Surrogate-model predictions

Compound  Symmetry  Case  Functional  Remark  Result
sapphire (alumina)  -  Nb substitutional on Al next to a Se substitutional on O (NbAl–SeO)  ML-estimated HSE06 hybrid DFT  shallow levels aren't counted  (+1/0) CTL above the VBM 4.96 eV
monoclinic zirconia  P2<sub>1</sub>/c  Zr on the O site next to interstitial Na (Zr<sub>O</sub>–Na<sub>i</sub>)  ML-predicted HSE06 hybrid DFT  shallow levels aren't counted  (+5/+3) CTL above the VBM 2.92 eV